Surrogate-model predictions

Within ML-predicted HSE06, a single O interstitial in the first coordination shell of an extra Li atom between lattice sites in HfZrO4 (Pc) (an ordered alloy) (remark: shallow levels aren't counted) is found to have an energy of the +2/+1 transition above the valence band top of 0.63 eV.

The Ta_Ge-Si_i pair in zinc-blende SiGe (an ordered alloy) was studied in ML-estimated HSE06 (remark: shallow levels aren't counted), where its transition level above valence band (+3/+1) equals 0.15 eV.

Within ML-estimated HSE06, a complex of a Li interstitial and a Mn interstitial in MgO (Fm-3m) (remark: shallow levels aren't counted) is found to have a thermodynamic +2/+1 level above the valence band of 4.17 eV.

Sn on Ga's site next to interstitial Li in β-Ga2O3 was studied in ML-estimated HSE06 (remark: shallow levels aren't counted), where its transition level above valence band (+2/0) equals 4.13 eV.

The Li_Mo-H_i pair in bulk 2H-MoS2 was studied in ML-predicted HSE06 (remark: shallow levels aren't counted), where its transition level above valence band (-1/-2) equals 0.65 eV.

Within ML-predicted HSE06, Ga on Zr's site next to interstitial Cr in monoclinic ZrO2 (remark: shallow levels aren't counted) is found to have a thermodynamic 0/-1 level above the valence band of 4.2 eV.

A nearest-neighbor pair of N substituting for O and C in place of one La atom in hexagonal La2O3 (P-3m1) was studied in ML-estimated HSE06 (remark: shallow levels aren't counted), where its 0/-2 ionization level above the VBM equals 4.1 eV.

Within ML-predicted HSE06, Ga on Si's site next to In on Si's site in β-Si3N4 (P63/m) (remark: shallow levels aren't counted) is found to have a 0/-1 ionization level above the VBM of 0.62 eV.

The W_Al-Mn_i complex in theta-Al2O3 was studied in ML-estimated HSE06 (remark: shallow levels aren't counted), where its position of the +4/+2 level above the VBM equals 2.05 eV.

Within ML-predicted HSE06, the Ag_Si-Si_C pair in 4H-SiC (remark: shallow levels aren't counted) is found to have a position of the 0/-1 level above the VBM of 1.14 eV.

Within estimated HSE06, a nearest-neighbor pair of zinc substituting for tin and iodine substituting for oxygen in rutile SnO2 (remark: shallow levels aren't counted) is found to have a +3/+1 thermodynamic level (from VBM) of 0.49 eV.

The La_Ga-Be_i pair in wurtzite GaN was studied in surrogate HSE06 (remark: shallow levels aren't counted), where its position of the +1/0 level above the VBM equals 3.19 eV.

The Be_Si-S_O complex in low quartz (SiO2) was studied in ML-estimated HSE06 (remark: shallow levels aren't counted), where its thermodynamic charge transition level (+2/+1) from the valence band equals 1.48 eV.

Within surrogate HSE06, the 1NN complex of substitutional Re on the Sn site with one Fe atom in place of a host Sn atom in litharge-type SnO (remark: shallow levels aren't counted) is found to have a E(+2/+1) − E_VBM of 0.34 eV.

Within ML-estimated HSE06, F on O's site next to interstitial F in zircon (ZrSiO4) (remark: shallow levels aren't counted) is found to have a transition level above valence band (+2/+1) of 0.23 eV.

Sb on Ga's site next to Sb on Ga's site in zinc-blende GaAs (F-43m) was studied in surrogate HSE06 (remark: shallow levels aren't counted), where its transition level above valence band (+4/+3) equals 0.99 eV.

Gold on the silicon site next to a copper interstitial in diamond cubic Si (Fd-3m) was studied in ML-estimated HSE06 (remark: shallow levels aren't counted), where its 0/-1 ionization level above the VBM equals 0.74 eV.

Zinc in place of one aluminum atom beside yttrium at an aluminum site in wurtzite AlN was studied in surrogate HSE06 (remark: shallow levels aren't counted), where its +1/0 ionization level above the VBM equals 0.19 eV.

The nearest-neighbour configuration of an interstitial Mn atom and interstitial O in baddeleyite-type HfO2 was studied in surrogate HSE06 (remark: shallow levels aren't counted), where its energy of the 0/-1 transition above the valence band top equals 3.32 eV.

Within surrogate HSE06, O on P's site next to Ta on Ga's site in zinc-blende GaP (remark: shallow levels aren't counted) is found to have a transition level above valence band (+3/+2) of 0.15 eV.

Within ML-estimated HSE06, a nearest-neighbor pair of an extra, interstitial H atom and substitutional Zr on the Sc sublattice in cubic Sc2O3 (Ia-3) (remark: shallow levels aren't counted) is found to have a transition level above valence band (0/-2) of 5.5 eV.

Ag replacing a Ga atom next to a Li_Zn substitution in crystalline InGaZnO4, with Ga and Zn ordered in rows was studied in ML-HSE06 (remark: shallow levels aren't counted), where its (-2/-3) level measured from the valence band maximum equals 2 eV.

The W_Ce-Ni_i complex in fluorite CeO2 was studied in ML-HSE06 (remark: shallow levels aren't counted), where its transition level above valence band (+3/+2) equals 2.08 eV.

A complex of Ta on the Ti site and a Mn interstitial in rutile TiO2 was studied in estimated HSE06 (remark: shallow levels aren't counted), where its transition level above valence band (+2/+1) equals 2.79 eV.

Within estimated HSE06, a nearest-neighbor pair of Mg on the Ge site and a C_O substitution in quartz-type GeO2 (remark: shallow levels aren't counted) is found to have a E(-1/-2) − E_VBM of 4.82 eV.

Within surrogate HSE06, C on Ge's site next to interstitial Cr in germanium (remark: shallow levels aren't counted) is found to have a (+1/0) level measured from the valence band maximum of 0.49 eV.

A nearest-neighbor pair of a Ca atom occupying an In site and Ag substituting for In in bixbyite In2O3 was studied in ML-predicted HSE06 (remark: shallow levels aren't counted), where its energy of the +1/0 transition above the valence band top equals 0.53 eV.

Within surrogate HSE06, a S atom occupying an O site paired with Sn in place of one Cu atom in Cu2O (Pn-3m) (remark: shallow levels aren't counted) is found to have a 0/-1 thermodynamic level (from VBM) of 1.81 eV.

Within estimated HSE06, the Ti_C-F_i complex in C (Fd-3m) (remark: shallow levels aren't counted) is found to have a transition level above valence band (+1/0) of 0 eV.

Within ML-estimated HSE06, a C_i interstitial beside substitutional Li on the Be sublattice in wurtzite BeO (remark: shallow levels aren't counted) is found to have a +3/+1 level, VBM-referenced of 2.5 eV.

Within surrogate HSE06, the Ca_W-V_W pair in bulk 2H-WSe2 (remark: shallow levels aren't counted) is found to have a transition level above valence band (-1/-2) of 0.84 eV.

One H atom in an interstitial position and F occupying one N site side by side in h-BN was studied in ML-estimated HSE06 (remark: shallow levels aren't counted), where its +1/0 thermodynamic level (from VBM) equals 4.21 eV.